- CaTiGeO$_{6}$ (space group P312): ML-DFT-r2SCAN vibrational free energy at 200 K 61.5 meV per atom
- SrAu$_{2}$Zn$_{2}$ (space group P4/nmm): ML-DFT-r2SCAN vibrational free energy at 200 K -23.3 meV per atom
- C$_{16}$H$_{19}$N$_{2}$Sb (space group P$\bar{1}$): ML-DFT-r2SCAN vibrational free energy at 200 K 201.0 meV per atom
- TmCu3Fe4O12 (space group Im-3): ML-DFT-r2SCAN vibrational free energy at 200 K 57.4 meV per atom
- YAgSn3Pd (space group Fmmm): ML-DFT-r2SCAN vibrational free energy at 200 K -18.6 meV per atom
- In$_{3}$Ga$_{2}$SbRh$_{3}$S$_{12}$ (space group Imma): ML-DFT-r2SCAN vibrational free energy at 200 K 19.7 meV per atom
- SbON (space group P2$_{1}$/c): ML-DFT-r2SCAN vibrational free energy at 200 K 60.4 meV per atom
- LaBiTc2O10 (space group P1): ML-DFT-r2SCAN vibrational free energy at 200 K 48.6 meV per atom
- K$_{3}$NaCdCl$_{6}$ (space group R$\bar{3}$c): ML-r2SCAN+U+rVV10 vibrational free energy at 200 K -5.2 meV per atom
- InMoRbF$_{6}$ (space group P312): ML-r2SCAN+U vibrational free energy at 200 K 10.0 meV per atom
- lithium manganese hydroxysulfate (space group P2$_{1}$/c): ML-r2SCAN+U vibrational free energy at 200 K 102.6 meV per atom
- Sr$_{6}$InAl(BO$_{3}$)$_{6}$ (space group R$\bar{3}$): ML-DFT-r2SCAN vibrational free energy at 200 K 80.2 meV per atom